compound & space group & case & functional & remark & result \\
\hline
LuGaO$_{3}$ & P6$_{3}$/mmc & O diffusion via vacancies, ion charge: -2, path: the easiest & ML-HSE06 on a learned potential's paths & - & E$_{m}$ 1.0 eV \\
cubic InP (110)/cubic K$_{2}$Pt (110) junction, lattice match 2 & - & - & ML-r²SCAN+rVV10 with HSE06 band edges & - & VBM of the film relative to the substrate 0.5 eV \\
Cs$_{4}$(NH$_{2}$)$_{2}$S & P4/mbm & - & ML-r²SCAN+rVV10 & - & electron effective mass 0.5 m0 \\
junction between AgNbO$_{3}$ and LaAl$_{0.5}$Ga$_{0.5}$O$_{3}$ (substrate: GdScO$_{3}$(001)) & - & - & an ML model of a dielectric-dependent hybrid + SOC & this method failed a lab check & VBM of the first layer relative to the second layer 0.8 eV \\
Sr$_{2}$Ti$_{2}$MnZn$_{2}$O$_{9}$ & P$\bar{6}$ & (11$\bar{2}$1) facet & ML-r2SCAN & - & VBM depth below vacuum 4.2 eV \\
NdHoMo$_{3}$O$_{12}$ & P4$_{3}$22 & at 300 K & ML-r2SCAN & - & isotopically pure lattice thermal conductivity 1.1 W/m·K \\
YbTaO$_{4}$ & C2/c & - & ML-r2SCAN & - & hole mass 5 m0 \\
largely disordered HfNi gate electrode on amorphous Al$_{2}$O$_{3}$ & - & - & ML-r2SCAN & a learned potential made the glass; this method failed a lab check & WF_eff 3.7 eV \\